Machine-learning estimates, not calculations

At the ML-HSE06 level, Mg occupying one Ga site immediately neighbouring the Mo_Ga substitutional defect in wurtzite GaN shows a pair binding energy (Mg_Ga(-1) + Mo_Ga(0) → Mg_Ga–Mo_Ga(-1)) of 0.09 eV.
According to ML-predicted HSE06, the Sn_Si substitutional defect in the first coordination shell of Pd at a site normally held by Si in Si-I has a binding energy (positive if they attract) (between neutral defects) of 0.24 eV.
According to surrogate HSE06, substitutional W on the Hf site directly beside Ta substituting for Hf in monoclinic HfO2 has a binding energy for all-neutral constituents of 0.11 eV.
At the estimated HSE06 level, Lu occupying one Ga site adjacent to Nb substituting for Ga in β-Ga2O3 shows an association energy for Lu_Ga(0) + Nb_Ga(+1) → Lu_Ga–Nb_Ga(+1) of 0.09 eV.
According to estimated HSE06, substitutional Sb on the Zn site adjacent to Na at an interstitial site in wurtzite ZnO has a binding energy of the complex formed via Sb_Zn(+1) + Na_i(+1) + e⁻ → Sb_Zn–Na_i(+1) of -0.28 eV.
At the ML-HSE06 level, lanthanum at an indium site next to nitrogen substituting for oxygen in bixbyite In2O3 shows an energy lowering upon pairing, La_In(0) + N_O(+1) → La_In–N_O(+1) of 0.18 eV.
At the ML-HSE06 level, the first-neighbour pair formed by the Na-on-B substitution and La at a site normally held by B in BN (space group F-43m) shows a binding energy (positive if they attract) (La_B(0) + Na_B(0) → La_B–Na_B(0)) of 2.02 eV.
At the surrogate HSE06 level, a nearest-neighbor pair of titanium on the hafnium site and beryllium at a zirconium site in HfZrO4 (space group Pc) (an ordered alloy) shows a stabilization energy of the pair in Be_Zr(0) + Ti_Hf(0) → Be_Zr–Ti_Hf(0) of 0.44 eV.
At the surrogate HSE06 level, an extra, interstitial Li atom paired with interstitial Mn in germanium shows a pair binding energy (Li_i(+1) + Mn_i(0) + e⁻ → Li_i–Mn_i(0)) of 0.38 eV.
According to estimated HSE06, N on O's site next to Te on O's site in α-quartz SiO2 has a binding energy of the pair in charge state -1 of 0.37 eV.
At the ML-predicted HSE06 level, the 1NN complex of a single Cr interstitial with the Ti-on-In substitution in InGaZnO4 (space group P2/m) (an ordered alloy) shows a complex binding energy, Ti_In(+1) + Cr_i(+3) → Ti_In–Cr_i(+4) of -0.96 eV.
At the ML-estimated HSE06 level, the I_O-O_i pair in α-Al2O3 (space group R-3c) shows a binding energy (Fermi level at the valence band's top) of 0.12 eV.